Estimates only: a machine-learned model predicted what each named method would give, and no value below is a calculation or measurement. Some random noise has been added.

For reference, the surrogate r2SCAN+rVV10 separation energy per unit area (after relaxation, impurity kept on the side that minimizes the energy) for the Cr(110)/TiSi-terminated Ti5Si3(10-11) (Mn5Si3 structure) interface with Mn impurities at 1.2e15 cm⁻² (remark: this method has passed no lab check, and failed one on pairs that react) is 4.3 J/m².
For a system consisting of Sr on Ge's site next to interstitial Au in zinc-blende SiGe (F-43m, an ordered alloy), the surrogate HSE06 binding energy E_b (energy released on pairing) for neutral defects is about 2.6 eV.
For a vacancy of Si next to N on Ge's site in zinc-blende SiGe (F-43m, an ordered alloy), the binding energy of the complex (> 0 is attractive) for neutral pair from neutral constituents expected from surrogate HSE06 is 2.4 eV.
For the bulk-to-interface transfer energy (dopant energy at the best interface site minus that in the semiconductor) of one H atom in an interstitial position at the junction of Ni3Si and Ge(110) (remark: an idealized interface), surrogate r2SCAN yields about -1.0 eV.
For Sr<sub>Al</sub>–Sc<sub>i</sub> in wurtzite AlN (P6<sub>3</sub>mc, hexagonal), the surrogate HSE06 E<sub>bind</sub> (energy cost of separating the pair) for neutral pair from neutral constituents is 5.0 eV.
In surrogate r2SCAN, the interface segregation energy (lowest-energy interface site minus semiconductor bulk site) associated with amorphous La0.8Si0.2O1.6 on Si(001) with Sb occupying one Si site at the interface (remark: an idealized interface; a learned potential made the glass) is -0.1 eV.
